According to ML-r²SCAN+rVV10, Am$_4$O$_3$Br$_4$ [Pmm2] has a predicted band gap of 0.00 eV. At the ML-DFT-r2SCAN level, GeVAl [Imma] shows a predicted band gap of 0.00 eV. According to ML-DFT-r2SCAN, Ca$_3$Al$_8$OsO$_{16}$ [P1] has a predicted band gap of 2.13 eV. At the ML-r²SCAN+rVV10 level, SrSc$_2$HfTe$_6$ [C2] shows a predicted band gap of 0.70 eV. At the ML-DFT-r2SCAN level, Tl3BO3 [P63/m] shows a predicted band gap of 1.69 eV. At the ML-DFT-r2SCAN level, GdAl23Si6O48 [Pm] shows a predicted band gap of 4.59 eV. At the ML-DFT-r2SCAN level, SrIrPd$_2$Ga$_4$ [R-3m] shows a predicted band gap of 0.00 eV. According to ML-r²SCAN+rVV10, CH4FMgAg3O7P2 [P21/m] has a predicted band gap of 2.15 eV. At the ML-DFT-r2SCAN level, YPd$_{14}$Sn [P4/mmm] shows a predicted band gap of 0.00 eV. According to ML-DFT-r2SCAN, Zn$_2$Ga$_6$Co$_5$CuSb$_2$ [I-4m2] has a predicted band gap of 0.00 eV. At the ML-DFT-r2SCAN level, CsSrRuF6 [I-4] shows a predicted band gap of 0.91 eV. At the ML-DFT-r2SCAN level, Hf3SiCa [Cmcm] shows a predicted band gap of 0.00 eV.